Machine-learning estimates, not calculations

When C incorporated on the Si sublattice paired with Na incorporated on the Si sublattice in low quartz (SiO2) is calculated with ML-predicted HSE06 hybrid DFT, the binding energy (positive if they attract) (Fermi level at the valence band's top) is 1.11 eV.